Learned estimates of DFT results (not first-principles results):

We ran ML-r²SCAN+rVV10 on LaZn5(10-10)/magnesium tetraboride (100) (remark: this method failed a lab check) and found that its work of interfacial separation is 2.10 J m⁻².